Machine-learning estimates for possibly hypothetical materials:

Calculations on orthorhombic Rh<sub>2</sub>Pd<sub>4</sub>HfSc in Amm2, No. 38 with ML-r2SCAN yield a cohesive energy per atom with spin-orbit coupling (SOC) of 5.37 eV per atom.
With ML-r²SCAN+rVV10, we obtain for orthorhombic Ga<sub>4</sub>ScS<sub>7</sub> in Pmn2<sub>1</sub>, No. 31 a cohesive energy per atom with spin-orbit coupling (SOC) of 4.09 eV per atom.
Calculations on hexagonal BiCuMn in P-6m2, No. 187 with ML-r²SCAN+rVV10 yield a cohesive energy per atom with spin-orbit coupling (SOC) of 3.09 eV per atom.
With ML-r2SCAN, we obtain for cubic In<sub>2</sub>RhLi in Fm-3m, No. 225 a cohesive energy per atom with spin-orbit coupling (SOC) of 3.36 eV per atom.